These calculated values have been blurred a little, so none is exact.

We report the approximate r2SCAN meta-GGA transition level above valence band (0/-2) for Si on Hf's site next to a vacancy of Hf in HfO2 (Pca21) (remark: the host may rearrange around Si_Hf–v_Hf(0); the host may rearrange around Si_Hf–v_Hf(-2)) as about 0.57 eV.
For the vacancy–gallium complex (V_In–Ga_Zn) in monoclinic InGaZnO₄ (P2/m, ordered alloy phase) (remark: the host may rearrange around Ga_Zn–v_In(+1); Ga_Zn–v_In can rearrange into a lower defect), we find the approximate r2SCAN meta-GGA transition level above valence band (+1/-1) to be about -0.11 eV.
Checked the approximate PBE0 transition level above valence band (+2/0) for the silicon–lanthanum complex (Si_Hf–La_Hf) in monoclinic HfO₂ (remark: the host may rearrange around La_Hf–Si_Hf(+2)) and got 0.59 eV.
In the case of In on Zn's site next to Sn on Zn's site in wurtzite ZnO (P63mc), the transition level above valence band (+2/+1) from approximate HSE06 hybrid DFT is about 2.3 eV.
The transition level above valence band (-2/-4) obtained with approximate HSE06 hybrid DFT for the hydrogen–vacancy complex (Hᵢ–V_Al) in α-Al₂O₃ (remark: the host may rearrange around v_Al–H_i(-4); v_Al–H_i(-4) may not be converged) is about 7.1 eV.
What does approximate r2SCAN meta-GGA give for the transition level above valence band (0/-2) of the hydrogen–carbon complex (Hᵢ–C_As) in zinc-blende AlAs (F-43m)? about 1.95 eV.
[approximate r2SCAN meta-GGA] The transition level above valence band (+2/0) for the nitrogen–chlorine complex (N_O–Cl_O) in monoclinic ZrO₂ (P2₁/c) (remark: the host may rearrange around Cl_O–N_O(+2)) is about 1.25 eV.
For the oxygen–sodium complex (O_F–Na_Ca) in cubic CaF₂ (Fm-3m) (remark: the host may rearrange around Na_Ca–O_F(+1)), we find the approximate r2SCAN meta-GGA transition level above valence band (+2/+1) to be about 0.12 eV.
Method: approximate r2SCAN meta-GGA; property: transition level above valence band (0/-1); structure: Ag on Zn's site next to S on O's site in wurtzite ZnO (P63mc); value: about 0.1 eV.
The transition level above valence band (0/-1) that approximate r2SCAN meta-GGA assigns to Mo on W's site next to P on Se's site in 2H-WSe2 (P63/mmc) is 0.12 eV.
For the fluorine–nitrogen complex (Fᵢ–N_O) in quartz (SiO₂) (P3₂21) (remark: N_O–F_i can rearrange into a lower defect), the approximate HSE06 hybrid DFT transition level above valence band (0/-1) is 4.4 eV.
System: the hydrogen–fluorine complex (Hᵢ–Fᵢ) in monoclinic ZrO₂ (remark: F_i–H_i can rearrange into a lower defect); functional: approximate PBE0; transition level above valence band (0/-2): about 5.0 eV.
